These calculated values have been blurred a little, so none is exact

formula, symmetry, case, theory, remark, result
"Hf0.5Zr0.5O2 in hafnia's polar orthorhombic form, with Hf and Zr in alternate (001) planes", -, N_O-Ta_Hf pair, approximate HSE06, the host may rearrange around N_O–Ta_Hf(+6); N_O–Ta_Hf(+6) may not be converged, transition level above valence band (+6/+4) 1.06 eV
2H-WSe2, P63/mmc, Nb-on-W substitution as a nearest neighbour of an empty W lattice site, approximate HSE06, -, 0/-1 thermodynamic level (from VBM) 0.31 eV
fluorite CaF2, -, vacancy of Ca next to a vacancy of F, approximate HSE06, -, association energy for v_Ca(-1) + v_F(+1) → v_Ca–v_F(0) 1.09 eV
monoclinic ZrO2, P21/c, Cl_O substitution, approximate HSE06, -, thermodynamic 0/-1 level above the valence band 4.97 eV
β-Si3N4, -, C_N-Ti_Si complex, approximate HSE06, -, binding energy (attraction positive) for C_N(-1) + Ti_Si(0) → C_N–Ti_Si(-1) -0.19 eV
α-Al2O3, -, La on Al's site next to a vacancy of O, approximate HSE06, -, transition level above valence band (-1/-2) 8.05 eV
4H-SiC, -, Sc on the Si site paired with interstitial F, approximate HSE06, -, neutral-state association energy 2.78 eV
C, Fd-3m, substitutional O on the C site and a single B atom replacing C side by side, approximate HSE06, -, transition level for +1/0 relative to the VBM 1.04 eV
MoS2, P63/mmc, "vanadium migration by the interstitial mechanism, bulk 2H, charge +2, unpaired electrons: 3", approximate r²SCAN, "r2SCAN's barrier changed by -0.14 eV from the smaller supercell to the larger, so it may not be converged in the cell's size", migration barrier (within the (0 0 1) plane) 0.89 eV
ZnTe, -, "In in interstitial configuration in charge state +3, zinc-blende", approximate r2SCAN, "In r2SCAN a form with the displaced host atom further from the guest, or the host further rearranged, lies up to 0.9 eV below the lowest compact form", long-range migration barrier (in all three dimensions) 0.3 eV
wurtzite AlN, -, first-neighbour pair formed by the Y-on-Al substitution and one S atom in place of a host N atom, approximate HSE06, -, binding energy of the neutral pair 0.35 eV
InGaZnO4, P2/m, "Zn_Ga-V_In pair, an ordered alloy", approximate HSE06, Zn_Ga–v_In(+1) can rearrange into a lower defect; the host may rearrange around Zn_Ga–v_In(+1); a lower state of Zn_Ga–v_In(+1) may be missing; Zn_Ga–v_In(0) can rearrange into a lower defect; the host may rearrange around Zn_Ga–v_In(0); Zn_Ga–v_In can rearrange into a lower defect, ε(+1/0) above the valence band maximum 0.17 eV
GaP, F-43m, "Au interstitial with charge +1, zinc-blende", approximate r2SCAN, -, migration barrier (in all three dimensions) 0.97 eV
wurtzite BeO, -, Li_Be-V_Be pair, approximate HSE06, Li_Be–v_Be can rearrange into a lower defect, transition level above valence band (-2/-3) 2.98 eV
diamond cubic Si, -, Bi on the Si site paired with a Bi atom occupying a Si site, approximate HSE06, -, thermodynamic +2/+1 level above the valence band 0.88 eV
bixbyite In2O3, -, Mo_In-Si_In pair, approximate HSE06, -, stabilization energy of the pair in Mo_In(+3) + Si_In(+1) → Mo_In–Si_In(+4) -0.78 eV